# Estimates from a network trained on simulations (not first-principles results)

| formula | theory | remark | result |
|---|---|---|---|
| amorphous Zr55Hf20Y18Si7 oxide | ML-r2SCAN+rVV10 | a learned potential made the glass | formation energy -3.68 eV/atom |
| Si0.86Mg0.14OxNy glass (N/(N+O) = 0.62) | ML-r2SCAN+rVV10 | a learned potential made the glass | density 2.86 g/cm³ |